Task: estimate the ML-r2SCAN+rVV10 result for FrCuAmO3 (Cmcm).
Answer: atomic volume 18.2 Å3/atom